ML estimates for known or invented materials (not first-principles results).

Calculations on the WRe–a-Al$_{2}$O$_{3}$ interface with ML-r2SCAN (remark: a learned potential made the glass) yield a W$_{sep}$ (unrelaxed) of 2.50 J m-2.